- RuYCa [No. 123]: ML-r²SCAN mass per unit volume 4.78 g/cc
- Ti2SiSe2 [R-3m]: ML-r2SCAN+rVV10 mass per unit volume 4.71 g/cc